Approximate values: calculated results with some random noise added.

Entry for sample 1 of the contact of amorphous Pt₀.₅₀Si₀.₅₀ on silicon with Si replaced by Sb at plane 5, site 1 (4 Si neighbours): approximate r²SCAN (Ansatz, on VASP's structure, spin orbit: False) bulk-to-site segregation energy = -0.7 eV.
The metastable (0/1+) defect level above the top of the valence band that approximate DFT-HSE06 assigns to Sr on Hf's site next to a vacancy of O in monoclinic HfO2 (P21/c) is about 0.81 eV.
Modelling the TiPtGe(100) [F-43m]/zinc rhodium oxide (100) [Fd-3m] heterojunction with approximate r²SCAN+rVV10 with HSE06 band edges, one finds that the band offset CBM(TiPtGe) − CBM(ZnRh₂O₄) is -0.3 eV.
Approximate r²SCAN with HSE06 band edges | SiGe(110) covered by AuGa (remark: this method failed its lab check) | Schottky barrier to the valence band | 0.62 eV
Density functional theory with approximate r²SCAN+rVV10 with HSE06 band edges puts the band offset VBM(BaCl₂) − VBM(BeO) for the barium chloride (001) [Pnma]/beryllium oxide (10-10) [P6₃mc] heterojunction at 0.66 eV.
Note on the complex formed by Nb substituting for W and P substituting for Se (NbW–PSe) in 2H-WSe₂: relative energy of the most stable configuration found at 5.28 Å separation (q = -2, closest pair set to zero) with approximate DFT-r2SCAN is about -0.13 eV.
Evaluating the E_mig along [1 0 0] for Feᵢ migration in ordered ferroelectric Hf₀.₅Zr₀.₅O₂ (3+ charge state, unpaired electrons: 1) (remark: If the spin changes on the way, to 3 unpaired electrons, the barrier in r2SCAN in the smaller cell could be as low as 2.37 eV; If the spin changes on the way, to 5 unpaired electrons, the barrier in r2SCAN could be as low as 2.23 eV; If the spin changes on the way, to 5 unpaired electrons, the barrier in HSE06 could be as low as 2.06 eV) with approximate DFT-HSE06 gives about 3.80 eV.
We report the approximate r²SCAN+rVV10 with HSE06 band edges band offset VBM(LaRhO₃) − VBM(GaAs) for the lanthanum rhodate (001) [Pnma]/gallium arsenide (110) [F-43m] heterojunction as -1.00 eV.
In the case of copper(111) [Fm-3m] on silicon(111) [Fd-3m] (remark: this method failed a lab check: work of separation), the work of separation (WoS) from approximate r²SCAN+rVV10 is 3.0 J/m2.
In the case of diffusion of the Ge_{Ga}-v_{Ga} complex in GaAs (2- charge state), the 3D migration energy barrier E_m from approximate DFT-HSE06 is 2.10 eV.
With the approximate r²SCAN+rVV10 functional, the unrelaxed work of adhesion for 1L WSSe (S side down) in contact with nickel(111) works out to about 1.47 J/m2.
The approximate DFT-r2SCAN band offset CBM(In₀.₅Al₀.₅P) − CBM(In₀.₅Ga₀.₅P) for the In₀.₅Al₀.₅P-on-In₀.₅Ga₀.₅P(001) heterointerface is 0.32 eV.
The predicted E_b (neutral defects, positive means attraction) for Lu on Hf's site next to Sc on Hf's site in monoclinic HfO2 (P21/c), using approximate DFT-HSE06, is about 0.6 eV.
[approximate DFT-r2SCAN] The (0/1+) defect level above the top of the valence band for the complex formed by Fe substituting for Ga and a Be interstitial (Fe_{Ga}–Beᵢ) in GaN is 2.6 eV.
The approximate DFT-HSE06 number for the 3D migration energy barrier E_m of Auᵢ migration in cuprite Cu₂O (1- charge state) (remark: The lowest form's or the saddle's largest moves, in the smaller cell and then in HSE06, add up to over 0.8 Å, so HSE06's value is less sure) is 0.98 eV.
